Estimated by a model fitted to DFT

ML-predicted r2SCAN+rVV10 predicts that Mo<sub>3</sub>Ge (110)/BaZrO<sub>3</sub> (110) (remark: this method failed a lab check: work of separation) has a work of separation of 1.9 J m-2.
ML-predicted r2SCAN+rVV10 gives hexagonal Co (0001)/MgH<sub>2</sub> (110) (remark: this method failed a lab check: work of separation) a work of separation of 1.99 J m-2.
ML-predicted r2SCAN+rVV10 predicts that HfRu (111)/Ar (111) (remark: this method failed a lab check: work of separation) has a work of separation of 0.21 J m-2.
ML-predicted r2SCAN+rVV10 gives K(110) on ZnWO4(010) (wolframite structure) (remark: this method failed a lab check: a work of adhesion's change between two substrates) a work of separation of 0.78 J m-2.